Surrogate-model predictions

zinc-blende InP, niobium atom occupying an indium site paired with a sulfur atom occupying a phosphorus site | surrogate HSE06 | binding energy at E_F = mid-gap: -0.1 eV